Estimated by a model fitted to DFT

1. Sr₄As₂O(001)/Sm₂O₂S(0001) interface: ML-estimated r2SCAN+rVV10 ideal work of separation (W_sep) 0.6 J m⁻²
2. Zr₂Ni(110)/Ti₃AlC₂(0001) interface: ML-estimated r2SCAN+rVV10 ideal work of separation (W_sep) 3.8 J m⁻²
3. PtSi(101)/Sr₄As₂O(101) interface: ML-estimated r2SCAN+rVV10 (remark: this method failed a lab check: work of separation) ideal work of separation (W_sep) 1.55 J m⁻²
4. Bi(0001)/β-silicon nitride-type Si₃N₄(101̄0) interface: ML-estimated r2SCAN+rVV10 (remark: this method failed its lab check) separation work 0.65 J m⁻²
5. W(110)/IrO₂(110) interface: ML-estimated r2SCAN+rVV10 (remark: this method has passed no lab check, and failed one on pairs that react) separation work 4.22 J m⁻²
6. bcc W(110)/V₃B₂(100) interface: ML-estimated r2SCAN+rVV10 ideal work of separation (W_sep) 5.95 J m⁻²
7. cubic ZrO₂(110)/TiO₂(110) [P4₂/mnm] interface: ML-estimated r2SCAN+rVV10 ideal work of separation (W_sep) 1.35 J m⁻²
8. Ag(001)/LaGaO₃(100) interface: ML-estimated r2SCAN+rVV10 (remark: this method failed a lab check: a work of adhesion's change between two substrates) separation work 0.92 J m⁻²
9. NbPd₃(112)/YPt₂(111) interface: ML-estimated r2SCAN+rVV10 ideal work of separation (W_sep) 3.79 J m⁻²
10. Fm-3m NbN(100) on F-43m ZnTe(110): ML-estimated r2SCAN+rVV10 (remark: this method failed a lab check: work of separation) ideal work of separation (W_sep) 0.72 J m⁻²
11. Im-3m Ra(100) on Fm-3m ScB12(100): ML-estimated r2SCAN+rVV10 ideal work of separation (W_sep) 2.13 J m⁻²
12. Fe₃C(010)/WSi₂(110) interface: ML-estimated r2SCAN+rVV10 ideal work of separation (W_sep) 4.31 J m⁻²
13. Ti₃Al(0001)/AlAs(110) interface: ML-estimated r2SCAN+rVV10 (remark: this method failed a lab check: work of separation) ideal work of separation (W_sep) 2.27 J m⁻²
14. P63/mmc Mo2GaC(10-12) on Fm-3m Th(111): ML-estimated r2SCAN+rVV10 ideal work of separation (W_sep) 3.45 J m⁻²
15. NdS₂(010)/YSF(101̄0) interface: ML-estimated r2SCAN+rVV10 ideal work of separation (W_sep) 0.73 J m⁻²
16. Co₂Si(101)/Sr₃GaN₃(101̄1) interface: ML-estimated r2SCAN+rVV10 (remark: this method failed a lab check: work of separation) ideal work of separation (W_sep) 1.61 J m⁻²
17. Zr₉S₂(001)/Ca₂ZnN₂(001) interface: ML-estimated r2SCAN+rVV10 (remark: this method failed a lab check: work of separation) ideal work of separation (W_sep) 2.03 J m⁻²
18. P63/mmc Os(10-10) on P63/mmc MnTe(10-12): ML-estimated r2SCAN+rVV10 (remark: this method failed a lab check: work of separation) ideal work of separation (W_sep) 2.37 J m⁻²
19. TiAlN₂(001) [rock salt (100)]/NaI(100) interface: ML-estimated r2SCAN+rVV10 (remark: this method failed a lab check: work of separation) ideal work of separation (W_sep) 0.51 J m⁻²
20. Ir(111)/LiF(110) interface: ML-estimated r2SCAN+rVV10 (remark: this method failed a lab check: a work of adhesion's change between two substrates) separation work 0.63 J m⁻²
21. Fm-3m Ca(111) on P63/mmc Hf2S(0001): ML-estimated r2SCAN+rVV10 ideal work of separation (W_sep) 2.55 J m⁻²
22. YAg(100)/TiSi₂(001) [Cmcm] interface: ML-estimated r2SCAN+rVV10 ideal work of separation (W_sep) 2.78 J m⁻²
23. rhombohedral CuAlO₂(011̄2)/SrF₂(110) interface: ML-estimated r2SCAN+rVV10 ideal work of separation (W_sep) 0.84 J m⁻²
24. Li(110)/baddeleyite-type ZrO₂(001) interface: ML-estimated r2SCAN+rVV10 (remark: this method failed a lab check: a work of adhesion's change between two substrates) separation work 1.47 J m⁻²
25. cubic TaN(100)/Pb(100) interface: ML-estimated r2SCAN+rVV10 ideal work of separation (W_sep) 1.13 J m⁻²
26. Pb(111)/Li₃PO₄(010) interface: ML-estimated r2SCAN+rVV10 (remark: this method failed a lab check: a work of adhesion's change between two substrates) separation work 0.35 J m⁻²
27. WB₂(0001)/Ta₂AlC(0001) interface: ML-estimated r2SCAN+rVV10 ideal work of separation (W_sep) 6.82 J m⁻²
28. PtTe₂(0001)/hexagonal Co(101̄0) interface: ML-estimated r2SCAN+rVV10 ideal work of separation (W_sep) 1.72 J m⁻²
29. Ta₅Si₃(110)/SrCl₂(111) interface: ML-estimated r2SCAN+rVV10 (remark: this method failed a lab check: work of separation) ideal work of separation (W_sep) 0.67 J m⁻²
30. Pt(111) on In2O3(01−12) (corundum structure): ML-estimated r2SCAN+rVV10 (remark: this method failed a lab check: a work of adhesion's change between two substrates) separation work 1.76 J m⁻²
31. P4/mmm BaNb4O6(100) on Cmcm ZrSi(010): ML-estimated r2SCAN+rVV10 ideal work of separation (W_sep) 2.43 J m⁻²
32. I-42d CuAlS2(101) on I4/mmm Ba2ZrO4(110): ML-estimated r2SCAN+rVV10 ideal work of separation (W_sep) 1.24 J m⁻²